Learned estimates of DFT results for materials that may not exist (not first-principles results):

- BaTe2F10 [#15], Sb on the Te site (SbTe), in the growth limit that most favours this defect: ML-r²SCAN+rVV10 with HSE06 band edges (remark: further charges may be stable) E_form (EF at midgap) 0.51 eV